Y2Tm (P6_3/mmc, no. 194) was studied in ML-r²SCAN (remark: 4f levels left out), where its predicted E_gap equals 0.00 eV.
Within ML-r²SCAN, the In3V–a-SiO2 interface (remark: a learned potential made the glass; this method failed a lab check) is found to have an EWF of 4.11 eV.
Within ML-r2SCAN+U+rVV10, Nb2HfO7 (Ima2, no. 46) is found to have a bulk elastic modulus of 162 GPa.
Within ML-r²SCAN, a neutral V_Pu center in Rh9Sn2Pu4Se6 (C2/m, no. 12) (Pu-rich regime) is found to have a ΔEf of 3.87 eV.
NiRe2TaCaGe2 (Cm, no. 8) was studied in ML-PBEsol, where its E_form equals -0.34 eV/atom.
PaPtK2O6 (Fm-3m, no. 225) was studied in ML-HSE06, where its predicted E_gap equals 0.00 eV.
Within ML-r2SCAN+rVV10, the (20-1) facet of CdCeBr6 (C2/m, no. 12) is found to have a γ_surf of 0.15 J m⁻².
Al (100)/CoAl2O4 (100) was studied in ML-r2SCAN+rVV10 with HSE06 band edges (remark: this method failed a lab check), where its n-SBH equals 2.45 eV.
Within ML-r²SCAN, the (001) surface of Hf2ZrIrN (Cmcm) is found to have a γ_surf of 2.25 J m⁻².
Pm-3m HfIr3(111) on Pnma Na2S5(110) was studied in ML-r2SCAN+rVV10 (remark: this method failed a lab check), where its work of separation W_sep equals 2.44 J m⁻².
Y0.5Bi0.5ScO3/KTaO3 on AgTaO3(001) was studied in an ML model of a dielectric-dependent hybrid + SOC (remark: this method failed a lab check), where its band offset CBM(KTaO3) − CBM(Y0.5Bi0.5ScO3) equals -1.49 eV.
Within ML-r2SCAN+rVV10, tetragonal PbTiO3 (100)/Th3N4 (0001) (remark: this method failed a lab check) is found to have a work of separation W_sep of 1.69 J m⁻².
Pb (111)/TiO2 (001) (brookite type) was studied in ML-r2SCAN+rVV10 with HSE06 band edges, where its n-SBH equals 0.43 eV.
HfSc2CoO6 (Ibca, no. 73) was studied in ML-r2SCAN+U, where its bulk elastic modulus equals 179 GPa.
Within ML-HSE06, N9H19O4PGe (P-1, no. 2) is found to have a predicted E_gap of 5.30 eV.
Rh3RuHf4 (I4/mmm, no. 139) was studied in ML-r²SCAN, where its bulk elastic modulus equals 195 GPa.
largely disordered Cr3Be on amorphous ZrO2 with 7 O/nm² between them was studied in ML-r²SCAN (remark: a learned potential made the glass), where its work of separation with slabs frozen at the interface geometry equals 2.76 J m⁻².
Ho6PtBi2 (P-62m) was studied in ML-r2SCAN, quasi-harmonic to first order, where its mean linear thermal expansion coefficient at room temperature from r2SCAN equals 12.5 ppm/°C.
InP3 on AlN(0001) was studied in ML-r2SCAN with HSE06 band edges (remark: this method failed a lab check), where its n-SBH equals 2.23 eV.
the interface of Zn0.625Mg0.375S0.125Se0.875 with Mg0.0625Zn0.9375Se, strained to GaAs (001) was studied in ML-HSE06 + SOC (remark: this method failed a lab check), where its band offset VBM(Zn0.625Mg0.375S0.125Se0.875) − VBM(Zn0.9375Mg0.0625Se) equals -0.29 eV.
Within ML-HSE06 + SOC, the interface of AlSb0.5625P0.4375 with In0.1875Al0.8125As0.5625Sb0.4375, strained to InP (001) (remark: this method failed a lab check) is found to have a band offset CBM(In0.1875Al0.8125As0.5625Sb0.4375) − CBM(AlP0.4375Sb0.5625) of 0.27 eV.
Within ML-r²SCAN, the (10-1) facet of NiZnF4 (C2/c, no. 15) (from the bulk band edges) is found to have a valence band maximum below the vacuum level of 8.07 eV.
V2HgSe4 (I4_1/amd, no. 141) was studied in ML-HSE06, where its predicted E_gap equals 0.45 eV.
Within ML-r²SCAN, the (001) surface of Ba2SiSb6 (C2/m) is found to have a ΔE_F* (r2SCAN) of -1.19 eV.